Machine-learning estimates for materials that may not exist (not first-principles results).

With ML-r²SCAN+rVV10, we obtain for Ga7O10 [R32] a cohesive energy of 4.85 eV/atom.
With ML-r²SCAN+rVV10, we obtain for Sr2GaInTe5 [Cmc21] a cohesive energy of 3.55 eV/atom.
Calculations on TiFe3B [P4/mmm, no. 123] with ML-r2SCAN yield a cohesive energy of 5.15 eV/atom.
With ML-r²SCAN+rVV10, we obtain for Sr3Ga4Ni3O12 [P-4m2, no. 115] a cohesive energy of 5.16 eV/atom.
With ML-r2SCAN, we obtain for MgAg5Zn6 [Immm, no. 71] a cohesive energy of 2.10 eV/atom.
Calculations on UAl5IrRh [Amm2, no. 38] with ML-r2SCAN yield a cohesive energy of 5.23 eV/atom.
Calculations on K3NaAl2CdSbN3 [P-1] with ML-r2SCAN yield a cohesive energy of 3.24 eV/atom.
Calculations on HfTe [P63/mmc, no. 194] with ML-r2SCAN yield a cohesive energy of 4.94 eV/atom.